junction between Si0.9375Sn0.0625 and Si0.28125Ge0.65625Sn0.0625 (substrate: Ge(001)) by ML-HSE06 + SOC (remark: this method failed a lab check) → hole barrier from the first layer into the second -0.3 eV
BiAl0.75Lu0.25O3/K0.5Na0.5TaO3 on AgNbO3(001) by an ML model of a dielectric-dependent hybrid + SOC (remark: this method failed a lab check) → hole barrier from the first layer into the second 0.7 eV
Ga12H8CdN8 (space group #15) by ML-r2SCAN+rVV10 → predicted band gap 1.7 eV
Mg2Ag2Ga3 (space group #12) by ML-DFT (r2SCAN) → plasma frequency 6.5 eV
amorphous 73.4TiO2–26.6P2O5 (mol%) by ML-r2SCAN+rVV10 (remark: a learned potential made the glass) → Young's modulus 76 GPa
Sc7Cr4Ni3AgAu21 (space group R3m) by ML-DFT (r2SCAN) → energy of formation -0.5 eV per atom
amorphous Al51B32Ni17 oxide by ML-DFT (r2SCAN) (remark: a learned potential made the glass) → static dielectric constant 7.2
crystalline IrW deposited on ZrO2, with 4.5 O/nm² at the interface by ML-DFT (r2SCAN) (remark: a learned potential made the glass) → unrelaxed work of separation 3.2 J/m²
amorphous 43.9Y2O3–51.8MgO–4.3TiO2 (mol%) by ML-r2SCAN+rVV10 (remark: a learned potential made the glass) → density 4.5 g/cm³
NaF(100) (Fm-3m) on a CrB(111) (Cmcm) substrate by ML-r2SCAN+rVV10 (remark: this method failed a lab check) → work of separation 0.5 J/m²
KVHfSeS2 (space group #63) by ML-DFT (r2SCAN) → predicted band gap 0.0 eV
amorphous SiO2/HfO2 with a mixed-oxide dipole layer (50% La, 50% Sc, 10.9×10¹⁴ cations/cm²) by ML-DFT (r2SCAN) (remark: a learned potential made the glass; this method failed a lab check; the HfO2 is largely crystalline) → threshold shift -0.42 V